Estimates for ideal, clean interfaces

{"compound": "YSb (100)/GaAs (110) junction", "method": "ML-estimated r2SCAN+rVV10", "remark": "this method failed a lab check: work of separation", "W_sep [J/m²]": 0.5}
{"compound": "Cd (101̄0)/NiAl (110) junction", "method": "ML-estimated r2SCAN+rVV10", "W_sep [J/m²]": 1.91}
{"compound": "P6/mmm ZrB2(10-11) on Fm-3m Pb(111)", "method": "ML-estimated r2SCAN+rVV10", "W_sep [J/m²]": 1.74}
{"compound": "YPt₂ (110)/V₃Ge (110) junction", "method": "ML-estimated r2SCAN+rVV10", "W_sep [J/m²]": 4.6}